crystal & symmetry & system & method & remark & result \\
\hline
Sr$_{4}$Sc$_{2}$O$_{7}$ & P2$_{1}$/c & - & ML-r²SCAN & - & shear modulus 42 GPa \\
LaAl$_{4}$In$_{3}$Sn$_{6}$Pt$_{5}$ & P2$_{1}$/m & - & ML-r²SCAN & - & energy of formation -0.6 eV/atom \\
Zr$_{7}$Mo$_{16}$GeO$_{64}$ & C2/m & - & ML-rev-vdW-DF2 & - & predicted band gap 2.9 eV \\
SrAgP & P6$_{3}$/mmc & point defect $\mathrm{N_{P}}$, at the defect's most favorable μ limit & ML-r2SCAN with HSE06 band edges & further charges may be stable & formation energy with Fermi level in mid gap 2.3 eV \\
RuO2 on c-BN(001) & - & - & ML-r²SCAN & - & interface energy -1.6 J/m² \\
amorphous arsenic-antimony-tellurium (18 at.% As, 16 at.% Sb and 66 at.% Te) & - & - & ML-r2SCAN+D3 & a learned potential made the glass & predicted gap without tail states 0.9 eV \\
NaOsF6 & Fm-3m & - & ML-r²SCAN & - & energy of formation -2.4 eV/atom \\
Sr3Ca2Zn5Pd2Pt5Rh3 & R3m & - & ML-r²SCAN & - & plasma frequency 2.9 eV \\
CaLa$_{4}$Al$_{2}$O$_{7}$F$_{6}$ & I$\bar{4}$2m & - & ML-r²SCAN & - & hole mass 2.3 m_e \\
NiZrTe & P$\bar{3}$m1 & (0001) facet & ML-r²SCAN & - & work function 5.0 eV \\
Ba(NpO$_{3}$)$_{2}$ & C2/c & - & ML-r²SCAN & - & hole mass 10 m_e \\
P4/nmm AgLaOS(102) on Fm-3m PbTe(110) & - & - & ML-r2SCAN+rVV10 with HSE06 band edges & - & valence offset (film less substrate) -0.7 eV \\
amorphous W$_{17.8}$Nb$_{5}$Ti$_{3.7}$O$_{73.4}$ & - & - & ML-r²SCAN & a learned potential made the glass & static dielectric constant 14 \\
Ca$_{2}$Zr$_{3}$O$_{8}$ & C2/m & - & ML-r2SCAN0 & - & electronic permittivity 3.4 \\
Ti$_{6}$Al$_{10}$VCr$_{2}$W$_{22}$ & Pmc2$_{1}$ & (120) facet & ML-RPBE & - & adsorption energy of H by RPBE -0.9 eV \\
MgGa3Ni9B7W7 & P21/m & (12-2) surface & ML-r²SCAN & - & surface energy 2.4 J/m2 \\